Machine-learning estimates, not calculations

A rhenium–carbon defect pair (Re_Ga–C_N) in gallium mononitride was studied in ML-hybrid DFT (HSE06) (remark: shallow levels aren't counted), where its (+/0) CTL above the VBM equals 2.33 eV.
Within ML-estimated hybrid DFT (HSE06), a beryllium–silver defect pair (Be_Si–Ag_C) in 4H-carborundum (remark: shallow levels aren't counted) is found to have a (0/-) CTL above the VBM of 1.39 eV.
A tungsten–lanthanum defect pair (W_Hf–La_Hf) in polar orthorhombic hafnium(IV) oxide (Pca2₁, No. 29) was studied in ML-predicted hybrid DFT (HSE06) (remark: shallow levels aren't counted), where its (-/2-) CTL above the VBM equals 4.91 eV.